Mg2ScPt4Al3 [P-4m2] | ML-r²SCAN | solar energy absorption of an opaque layer: 36.5 %
Ca2Pd3Sn5 [Cmc21] | ML-r²SCAN | wavelength of the dip in reflectivity: 554 nm